Predictions of a model fitted to DFT for real and hypothetical materials:

- InAs0.625P0.375/CdS0.625Se0.375 on InP(110): ML-HSE06+SOC (remark: this method failed a lab check) VBO (InAs0.625P0.375 relative to CdS0.625Se0.375) 1.06 eV
- junction between In0.9375Ga0.0625As and InP, strained to GaP (001): ML-HSE06+SOC (remark: this method failed a lab check) VBO (In0.9375Ga0.0625As relative to InP) 0.64 eV